Surrogate-model predictions

formula, method, remark, work of separation (WoS) [J/m2]
P4/mbm Hf3Si2(111) on P-3m1 CaI2(0001), estimated r2SCAN+rVV10, this method failed a lab check: work of separation, 0.31
Nb₃Sn (110) [Pm-3n] on a LaGaO₃ (001) [Pnma] substrate, estimated r2SCAN+rVV10, this method failed a lab check: work of separation, 2.88
P63/mmc ZrNi3(0001) on R-3m MgB9N(0001), estimated r2SCAN+rVV10, this method failed a lab check: work of separation, 4.99
TiAl (001) [P4/mmm] on a WC (11-20) [P-6m2] substrate, estimated r2SCAN+rVV10, -, 5.71